Machine-learning estimates for real and hypothetical materials (not simulated directly).

Calculations on Mn3Ga(112) on MgTe2O5(001) with ML-r²SCAN+rVV10 with HSE06 band edges (remark: this method failed a lab check) yield an electron barrier of 2.12 eV.
With ML-r²SCAN+rVV10 with HSE06 band edges, we obtain for Tl(10-11) on KBrO3(11-20) (remark: this method failed a lab check) an electron barrier of 0.99 eV.
Calculations on NbIr(100) on Ba4Sb2O(001) with ML-r²SCAN+rVV10 with HSE06 band edges (remark: this method failed a lab check) yield an electron barrier of 0.08 eV.
With ML-r²SCAN+rVV10 with HSE06 band edges, we obtain for NbAs2(001) on LaLuO3(111) (remark: this method failed a lab check) an electron barrier of 2.67 eV.
With ML-r²SCAN+rVV10 with HSE06 band edges, we obtain for P21/m MoTe2(001) on Pmc21 InGaN2(010) [wurtzite (10-10)] (remark: this method failed a lab check) an electron barrier of 0.54 eV.
Calculations on YPd3(100) on Sc2O2S(0001) with ML-r²SCAN+rVV10 with HSE06 band edges (remark: this method failed a lab check) yield an electron barrier of 1.04 eV.
With ML-r²SCAN+rVV10 with HSE06 band edges, we obtain for Mo2N(001) on Si(100), fit 3 (remark: this method failed a lab check) an electron barrier of 0.69 eV.
Calculations on AlTi4N3(0001) on InGa3N4(010) [wurtzite (11-20)] with ML-r²SCAN+rVV10 with HSE06 band edges (remark: this method failed a lab check) yield an electron barrier of 0.00 eV.
Calculations on PtSi(101) on Ga4GeO8(001) with ML-r²SCAN+rVV10 with HSE06 band edges (remark: this method failed a lab check) yield an electron barrier of 0.93 eV.
Calculations on ScS(100) on ScAuSn(110) with ML-r²SCAN+rVV10 with HSE06 band edges (remark: this method failed a lab check) yield an electron barrier of 0.40 eV.
With ML-r²SCAN+rVV10 with HSE06 band edges, we obtain for I4/m Zr5Te4(100) on P-3m1 BaMg2As2(0001) (remark: this method failed a lab check) an electron barrier of 0.62 eV.
Calculations on NiS(10-11) on GdNbO4(110) with ML-r²SCAN+rVV10 with HSE06 band edges (remark: this method failed a lab check; 4f levels left out) yield an electron barrier of 2.89 eV.
Calculations on Cu(110) on Cu2GeS3(010) with ML-r²SCAN+rVV10 with HSE06 band edges (remark: this method failed a lab check) yield an electron barrier of 0.50 eV.
Calculations on TiAl3(001) on NaBr(100) with ML-r²SCAN+rVV10 with HSE06 band edges (remark: this method failed a lab check) yield an electron barrier of 1.19 eV.
Calculations on Ta2Si(112) on Cu3NbSe4(100) with ML-r²SCAN+rVV10 with HSE06 band edges (remark: this method failed a lab check) yield an electron barrier of 0.85 eV.
With ML-r²SCAN+rVV10 with HSE06 band edges, we obtain for Cmcm FeAl6(001) on P63mc AlN(0001)A (remark: this method failed a lab check) an electron barrier of 2.43 eV.